## AlCdSi9H4Cl24 (space group No. 2)
ML-r2SCAN+rVV10 results
largest frequency gap in the phonon band structure: 1211 cm⁻¹

## Zn2AlCr3S8 (space group R-3m)
ML-r²SCAN results
largest frequency gap in the phonon band structure: 0 cm⁻¹

## MnGa2Te2S2 (space group No. 1)
ML-r²SCAN results
largest frequency gap in the phonon band structure: 36 cm⁻¹

## ordered Sr1.875Ca0.125In2O5 (space group No. 156)
ML-r²SCAN results
largest frequency gap in the phonon band structure: 17 cm⁻¹

## lanthanum oxyhydroxide (space group No. 36)
ML-r2SCAN+U+rVV10 results
largest frequency gap in the phonon band structure: 2652 cm⁻¹

## GeAlCl4 (space group No. 2)
ML-r2SCAN+rVV10 results
largest frequency gap in the phonon band structure: 108 cm⁻¹

## BaZrMo3S6 (space group No. 36)
ML-r²SCAN results
largest frequency gap in the phonon band structure: 16 cm⁻¹

## CsSnCl3 (space group Pnma)
ML-r2SCAN+rVV10 results
largest frequency gap in the phonon band structure: 10 cm⁻¹